Machine-learning estimates, not calculations

MgO [Fm-3m], Cd migration by the interstitial mechanism, rock-salt, charge +2 by ML-predicted HSE06 -> activation energy for migration 1.06 eV
4H-SiC, nearest-neighbour configuration of one In atom in place of a host C atom and substitutional Sc on the Si site by ML-HSE06 -> energy released by the reaction In_C(-1) + Sc_Si(-1) → In_C–Sc_Si(-2) -0.5 eV
polar orthorhombic HfO2, substitutional W on the Hf sublattice paired with a missing O atom by ML-predicted HSE06 -> fixed-charge binding energy (q = -3) 1.66 eV
Hf0.5Zr0.5O2 in hafnia's polar orthorhombic form, with Hf and Zr in alternate (001) planes, As_Hf-Ga_Hf pair by estimated HSE06 -> fixed-charge binding energy for As_Hf(-3) + Ga_Hf(-1) → As_Hf–Ga_Hf(-4) 0 eV
Si2N2O [Cmc21], F substituting for O beside Cl on the N site by ML-predicted HSE06 -> binding energy (positive if they attract) (Fermi level at the valence band's top) -0.99 eV
α-quartz SiO2, Al atom occupying a Si site next to Te substituting for O by estimated HSE06 -> neutral binding energy 2.55 eV
SiGe, ordered as zinc blende (the real alloy is random), B_Si-K_i pair by ML-estimated HSE06 -> binding energy (positive if they attract) (B_Si(-1) + K_i(+1) → B_Si–K_i(0)) 0.36 eV
hexagonal BN, nearest-neighbour configuration of an extra Fe atom between lattice sites and substitutional Cu on the B site by ML-predicted HSE06 -> energy released by the reaction Cu_B(-2) + Fe_i(+1) → Cu_B–Fe_i(-1) 3.44 eV
diamond-cubic Ge, nearest-neighbor pair of P at a Ge site and F on the Ge site by estimated HSE06 -> pair binding energy (F_Ge(-1) + P_Ge(+1) → F_Ge–P_Ge(0)) 1.27 eV
zinc-blende ZnS, Sn atom at an interstitial site carrying total charge +2 by ML-predicted r2SCAN -> activation energy for migration 1.01 eV
monoclinic ZrO2, As-on-O substitution as a nearest neighbour of the Ca_Zr substitutional defect by surrogate HSE06 -> binding energy for As_O(-1) + Ca_Zr(-2) → As_O–Ca_Zr(-3) -0.34 eV
In2O3 [Ia-3], migration of interstitial Zr, bixbyite, charge +2 by ML-predicted HSE06 -> migration barrier 1.75 eV
cubic BAs, Ge in place of one B atom next to a Li_B substitution by surrogate HSE06 -> binding energy associated with Ge_B(+1) + Li_B(-1) → Ge_B–Li_B(0) 0.54 eV
zinc-blende ZnSe, vacancy-assisted Ni on Zn sites (with V_Zn) in the 0 charge state by ML-predicted HSE06 -> kinetic barrier to long-range diffusion 1.58 eV
Cu2O [Pn-3m], -1 state of mobile interstitial As, cuprite by ML-predicted r2SCAN -> kinetic barrier to long-range diffusion 0.66 eV
CdTe, P interstitial in the +1 charge state, zinc-blende by estimated HSE06 -> rate-limiting migration barrier 0.67 eV
zinc-blende GaAs [F-43m], nearest-neighbour pair of the I_As substitutional defect and one Si atom in place of a host As atom by ML-predicted HSE06 -> energy lowering upon pairing, I_As(+2) + Si_As(-1) → I_As–Si_As(+1) 0.53 eV
silicon, Ba on Si's site next to interstitial Na by estimated HSE06 -> defect-pair binding energy for Ba_Si(+1) + Na_i(+1) → Ba_Si–Na_i(+2) 0.27 eV
diamond, single P atom replacing C adjacent to Co at an interstitial site by surrogate HSE06 -> energy lowering upon pairing, P_C(0) + Co_i(-1) → P_C–Co_i(-1) 1.82 eV
crystalline InGaZnO4, with Ga and Zn ordered in rows, nearest-neighbour pair of Ca substituting for Ga and a vacancy left by a missing Ga atom by ML-predicted HSE06 -> charge-conserving binding energy for Ca_Ga(-1) + v_Ga(-3) → Ca_Ga–v_Ga(-4) -0.86 eV
InP, diffusing N interstitials [-3], zinc-blende by ML-r2SCAN -> migration barrier 1.61 eV
2H-WSe2, Ni at a site normally held by W in the first coordination shell of substitutional Zn on the W site by estimated HSE06 -> stabilization energy of the pair in Ni_W(-1) + Zn_W(-2) → Ni_W–Zn_W(-3) -0.37 eV
TiO2 [I41/amd], As migration by the vacancy mechanism, anatase, on O's site, paired with a vacancy of O, charge -1 by ML-predicted HSE06 -> kinetic barrier to long-range diffusion 2.97 eV
β-Ga2O3, chromium atom at an interstitial site beside a sulfur atom occupying an oxygen site by ML-predicted HSE06 (remark: shallow levels aren't counted) -> (+5/+4) level measured from the valence band maximum 0.98 eV
alpha-Al2O3 [R-3c], tungsten substituting for aluminum paired with the aluminum vacancy by surrogate HSE06 (remark: shallow levels aren't counted) -> -1/-2 level, VBM-referenced 4.71 eV
wurtzite ZnO, one H atom in an interstitial position with B occupying one Zn site as its nearest neighbour by estimated HSE06 -> energy released by the reaction B_Zn(+1) + H_i(+1) → B_Zn–H_i(+2) 0.05 eV
AlN, interstitial Ta atom carrying total charge +3, wurtzite by surrogate r2SCAN -> migration enthalpy 1.77 eV
zinc-blende GaP, substitutional In on the Ga site as a nearest neighbour of one Fe atom in an interstitial position by surrogate HSE06 (remark: shallow levels aren't counted) -> +1/0 level, VBM-referenced 1.13 eV
zinc-blende AlAs [F-43m], single F atom replacing As next to Ga occupying one As site by ML-estimated HSE06 (remark: shallow levels aren't counted) -> energy of the +2/+1 transition above the valence band top 0.23 eV
β-Si3N4, single B atom replacing Si immediately neighbouring Ag at a site normally held by Si by ML-estimated HSE06 -> Fermi-level-dependent binding energy at mid-gap -0.42 eV
YF3 [Pnma], interstitial Be diffusion, orthorhombic, charge +2 by ML-predicted r2SCAN -> hopping barrier for long-range diffusion 0.86 eV
CaF2 [Fm-3m], Ga on the Ca site paired with a W atom occupying a Ca site by surrogate HSE06 -> binding energy (positive if they attract) (Ga_Ca(+1) + W_Ca(+1) → Ga_Ca–W_Ca(+2)) 0 eV